Surrogate-model predictions

According to ML-estimated r2SCAN+rVV10, a TaP(101)/PtCoO2(11-20) junction has a work per unit area to separate the interface into two free surfaces of 2.83 J m⁻².